Surrogate-model predictions

P42/mnm RuO2(110) on P-62m SrP(10-10) by ML-predicted r²SCAN+rVV10 (remark: this method failed a lab check: work of separation) -> ideal work of separation 2.5 J/m²
TiSi2(001) (Fddd)/orthorhombic CaBr2(100) interface by ML-predicted r²SCAN+rVV10 (remark: this method failed a lab check: work of separation) -> ideal work of separation 0.6 J/m²
Pm-3n Mo3Si(100) on Fd-3m La2Sn2O7(100) by ML-predicted r²SCAN+rVV10 (remark: this method failed a lab check: work of separation) -> ideal work of separation 1.6 J/m²
orthorhombic PtSi(011)/rhombohedral LiCoO2(0001) interface by ML-predicted r²SCAN+rVV10 (remark: this method failed a lab check: work of separation) -> ideal work of separation 0.8 J/m²
C2/m Ta2Te3(20-1) on I41/amd MoB(001) by ML-predicted r²SCAN+rVV10 -> ideal work of separation 1.1 J/m²
hexagonal ZrB2(11-20)/cubic BaO(100) interface by ML-predicted r²SCAN+rVV10 (remark: this method failed a lab check: work of separation) -> ideal work of separation 1.5 J/m²
orthorhombic ZrGe(010)/trigonal Ta2C(0001) interface by ML-predicted r²SCAN+rVV10 -> ideal work of separation 3.8 J/m²
Sn(100) coating on corundum-structured In2O3(01−12) by ML-predicted r²SCAN+rVV10 (remark: this method failed a lab check: a work of adhesion's change between two substrates) -> ideal work of separation 1.2 J/m²